Properties predicted by machine learning for materials that may not exist:

We ran ML-r2SCAN+U and HSE06 on FeLaTiO5 in Cmc2_1 and found that its second-order elastic constant C13 is 117 GPa.